Surrogate-model predictions

{"compound": "K(110) (Im-3m)/Sr2ZnN2(110) (I4/mmm) interface", "method": "ML-predicted r²SCAN+rVV10", "remark": "this method failed a lab check: work of separation", "ideal work of separation (W_sep) [J/m^2]": 0.44}
{"compound": "NbPd3(101) (I4/mmm)/Bi2Te2Se(0001) (R-3m) interface", "method": "ML-predicted r²SCAN+rVV10", "remark": "this method failed a lab check: work of separation", "ideal work of separation (W_sep) [J/m^2]": 1.9}
{"compound": "Nb(110) (Im-3m)/Cr3C2(001) (Pnma) interface", "method": "ML-predicted r²SCAN+rVV10", "ideal work of separation (W_sep) [J/m^2]": 5.34}
{"compound": "Sb2S3(100) (Pnma)/AgCl(100) (Fm-3m) interface", "method": "ML-predicted r²SCAN+rVV10", "ideal work of separation (W_sep) [J/m^2]": 0.43}
{"compound": "AlN(11−20)/Cr(110) interface", "method": "ML-predicted r²SCAN+rVV10", "remark": "this method failed its lab check", "separation work [J/m^2]": 2.6}
{"compound": "Ta-terminated ε-TaN-structured TaN(0001)/Co(0001) interface", "method": "ML-predicted r²SCAN+rVV10", "remark": "this method has passed no lab check, and failed one on pairs that react", "separation work [J/m^2]": 5.69}
{"compound": "AlB2(0001) (P6/mmm)/ZnS(111)A (F-43m) interface", "method": "ML-predicted r²SCAN+rVV10", "remark": "this method failed a lab check: work of separation", "ideal work of separation (W_sep) [J/m^2]": 0.97}
{"compound": "Os(10-11) (P6_3/mmc)/SrMg(111) (Pm-3m) interface", "method": "ML-predicted r²SCAN+rVV10", "ideal work of separation (W_sep) [J/m^2]": 3.11}